We used a machine-learned model to estimate what the named method would give for every value below; these are not calculations or measurements. Some random noise has been added.

When the interface between Cu(111) and V2O5(001) (shcherbinaite structure) containing 7.3e14 N atoms per square centimetre (remark: not checked against measurements) is treated with ML-predicted r2SCAN, the relaxed work of adhesion is 0.0 J/m².
Checked the ML-predicted r2SCAN segregation energy (energy change on moving the dopant from inside the semiconductor to its most stable interface site) for Bi substituting for Si located at the Si(110)/Rh2Si boundary (remark: an idealized interface) and got -0.8 eV.
In the ML-predicted r2SCAN description of C at an interstitial site at the junction of Mo3Ge and Si(110) (remark: an idealized interface), the segregation energy (dopant energy at the best interface site minus that inside the semiconductor) is -1.9 eV.
The ML-predicted r2SCAN functional places the relaxed work of separation (cost per unit area of detaching the film, with the impurity on the more favourable face) for the Sn(100)/fluorite-type CoSi2(111) junction incorporating F impurities at 9.8e14 cm⁻² (remark: not checked against measurements) at 0.2 J/m2.
For the overall binding energy for the SMg3V cluster in Si (Fd-3m) (remark: all defects neutral), the ML-predicted HSE06 value is 6.8 eV.
ML-predicted HSE06 | the In_Ge substitutional defect immediately neighbouring an interstitial B atom in germanium (remark: all defects neutral) | binding energy | 0.6 eV
In this work, the pair binding energy for one Cr atom in an interstitial position directly beside Ru on the B sublattice in cubic BN (remark: all defects neutral) at the ML-predicted HSE06 level is 0.93 eV.
System: rutile-type MgF2(101) coated with Rh(111), with 4.9 atoms/nm² of Cl at the boundary (remark: not checked against measurements); functional: ML-predicted r2SCAN; interfacial work of separation: 0.0 J/m2.
According to ML-predicted HSE06, the pair stabilization energy (energy saved by combining two neutral defects into a neutral complex) for P substituting for Al and the Mo-on-Al substitution side by side in Al2O3 (C2/m) equals 0.4 eV.
With the ML-predicted HSE06 functional, the defect binding energy (pair and separate parts all uncharged, positive means bound) for a single Mn interstitial captured by a vacancy left by a missing Ga atom in GaAs (F-43m) works out to 4.3 eV.
Based on ML-predicted HSE06, the neutral binding energy (referenced to the two isolated neutral defects, positive if pairing is favoured) for rhombohedral LaAlO3 with F at an interstitial site sitting right next to the C_Al substitutional defect is estimated at about 4.72 eV.
For a film of Ta(110) on rock salt-type MgO(001) with Cl impurities at 4.3e14 cm⁻² at the interface (remark: this method failed a lab check: a work of adhesion's change between two substrates), we find the ML-predicted r2SCAN+rVV10 relaxed work of separation (cost per unit area of detaching the film, with the impurity on the more favourable face) to be 0.63 J/m2.
For Ta(110) bonded to Ti5Si3(10-10) (Mn5Si3 structure) with 9.2 O atoms per square nanometre in between (remark: this method has passed no lab check, and failed one on pairs that react), the separation energy per unit area (after relaxation, impurity kept on the side that minimizes the energy) expected from ML-predicted r2SCAN+rVV10 is 2.9 J/m².
ML-predicted r2SCAN+rVV10 relaxed interfacial work of separation for NiAl(110) on B-ended aluminium diboride-type ZrB2(0001) with 8.1 atoms/nm² of Al trapped beneath the film (remark: this method has passed no lab check, and failed one on pairs that react): 3.34 J/m².
Evaluating the interfacial segregation energy for Ge on a host lattice site at the Si(111) face beneath a layer of WC (remark: an idealized interface) with ML-predicted r2SCAN gives 0.0 eV.
We report the ML-predicted HSE06 pair binding energy (neutral charge states, negative if unbound) for Ru at a site normally held by Zn in the first coordination shell of a single Te atom replacing Se in zinc-blende ZnSe as about 0.96 eV.
For the Zr interstitial at the junction of WP2 and Si(111) (remark: an idealized interface), ML-predicted r2SCAN gives the segregation energy as -3.09 eV.
In the case of one Be atom in place of a host Si atom at the junction of amorphous Dy0.9Si0.1O1.55 and SiGe(001) (remark: an idealized interface; a learned potential made the glass), the dopant segregation energy (positive if the dopant prefers the semiconductor interior to every interface site) from ML-predicted r2SCAN is -0.36 eV.
